CdSnAs2(100) covered by Ti3AlC2(0001) by ML-r²SCAN+rVV10 with HSE06 band edges (remark: this method failed a lab check) → E_c − E_F at the interface -0.19 eV
monoclinic magnesium osmium carbide Mg2Os3C5 (C2), (100) surface by ML-r²SCAN → γ_surf 1.78 J/m²
GeSn (Sn fraction 0.0625)/AlGaAs (Al fraction 0.75) heterojunction (substrate: Ge0.9Sn0.1(001)) by ML-HSE06+SOC (remark: this method failed a lab check) → valence band discontinuity ΔE_v (positive if higher in Ge0.9375Sn0.0625) 1.02 eV
rhombohedral yttrium indium nitride YInN2 (R-3m) by ML-HSE → predicted VBM–CBM gap 2.79 eV